Throughout this document, values are a machine-learned model's estimates of what the named functional would produce, not calculations or measurements. Some random noise has been added.

The ML-estimated r2SCAN functional places the relaxed work of separation (cost per unit area of detaching the film, with the impurity on the more favourable face) for a layer of Co(0001) on a substrate of molybdenum disilicide-type WSi2(001) with a sheet density of 8.1e14 Cl atoms per cm² sandwiched between them (remark: not checked against measurements) at about 0.2 J/m².
What does ML-estimated r2SCAN give for the energy of segregation (dopant at the optimal interface site minus dopant in the semiconductor) of an interstitial Fe atom at the interface of Zr5Ge3 (Mn5Si3 type) on Ge(110) (remark: an idealized interface)? -2.9 eV.
Question: For Na substituting for C and the Cl_i defect on neighbouring sites in diamond, what is the pair binding strength (energy by which the neutral pair lies below its separate neutral constituents) in ML-estimated HSE06? Answer: 7.5 eV.
For a single Al interstitial directly beside Al at an interstitial site in In0.5Ga0.5As, with In and Ga in alternate (001) planes (the real alloy is mostly random), ML-estimated HSE06 gives the defect-pair binding energy (all species neutral, positive for attraction) as about 0.1 eV.
Within ML-estimated r2SCAN+rVV10, the separation energy per unit area (after relaxation, impurity kept on the side that minimizes the energy) for the In(101)-on-Al-ended γ-LiAlO2-type LiAlO2(101) interface carrying F at 14.4 atoms per nm² (remark: this method failed a lab check: a work of adhesion's change between two substrates) comes to 1.8 J/m2.
This section concerns a film of Ru(0001) on Zr-ended ZrB2(0001) (aluminium diboride structure) with C impurities at 1.0e15 cm⁻² at the interface (remark: this method has passed no lab check, and failed one on pairs that react), whose relaxed work of adhesion in ML-estimated r2SCAN+rVV10 is 6.0 J/m2.
In ML-estimated HSE06, the defect-pair binding energy (all species neutral, positive for attraction) associated with the nearest-neighbour configuration of one Co atom in an interstitial position and the B interstitial in SiGe, ordered as zinc blende (the real alloy is random) is about 2.0 eV.
If you need the work of separation for aluminium diboride-type MgB2(10-11) coated with Al(001), with 10.4 F atoms per square nanometre at the boundary (remark: not checked against measurements), ML-estimated r2SCAN gives about 0.4 J/m2.
For the segregation energy (minimum dopant energy over interface sites minus its energy within the semiconductor) for N on the Si sublattice where Ni2B meets Si(111) (remark: an idealized interface), the ML-estimated r2SCAN value is about -2.0 eV.
